Every entry in this file is a machine-learned estimate of what the listed functional would return, not a calculated or measured result. Some random noise has been added.

Estimated HSE06 predicts the neutral binding energy (referenced to the two isolated neutral defects, positive if pairing is favoured) for one Cd atom in place of a host Ge atom paired with Ta occupying one Si site at nearest-neighbour distance in SiGe to be 1.55 eV.
The estimated HSE06 functional places the pairing energy (isolated neutral defects minus neutral pair, positive if bound) for a vacancy on the In sublattice as a nearest neighbour of one Cd atom in place of a host In atom in zinc-blende InP at 0.40 eV.
Estimated r2SCAN | Sb on a host lattice site in the interfacial region of amorphous Al2Mg2O5/Si(001) (remark: an idealized interface; a learned potential made the glass) | minimum segregation energy (interface minus semiconductor interior, at the most favourable site) | about -0.37 eV
With exchange and correlation described by estimated r2SCAN, the interface segregation energy (referenced to the dopant inside the semiconductor, negative if the best interface site attracts it) for interstitial Ta at the interface between V5Si3 and Ge(001) (remark: an idealized interface) is -4.1 eV.
Using estimated HSE06, we find that the neutral complex binding energy for a vacancy on the Hf sublattice next to the Au-on-Hf substitution in polar orthorhombic HfO2 is 1.2 eV.
Q: What is the estimated HSE06 binding energy (energy released when two neutral defects form a neutral pair) for Pt occupying one Si site paired with substitutional C on the Ge site at nearest-neighbour distance in SiGe? A: about 0.75 eV.
Note on the first-neighbour pair formed by Se on the N sublattice and substitutional Y on the Si site in β-Si3N4 (remark: all defects neutral): pair binding energy with estimated HSE06 is about 6.1 eV.
For the pair binding energy (neutral charge states, negative if unbound) for the 1NN complex of substitutional vanadium on the Si site with one Sb atom in place of a host Si atom in SiGe, the estimated HSE06 value is 0.5 eV.
With exchange and correlation described by estimated r2SCAN, the interfacial work of separation for TiN(001) on CrB-type VB(101) with 11.8 atoms of Cl per square nanometre trapped beneath the film (remark: not checked against measurements) is 0.98 J/m².
Estimated r2SCAN impurity-modified work of separation for an interface holding 4.2e14 F atoms per square centimetre between Ti(0001) and AlF3(10-10) (rhombohedral trifluoride structure) (remark: not checked against measurements): about 0.9 J/m².
If estimated HSE06 is used for the defect in silicon made by adding an interstitial Zr atom to a single NV defect, the resulting neutral-interstitial binding energy is 4.16 eV.
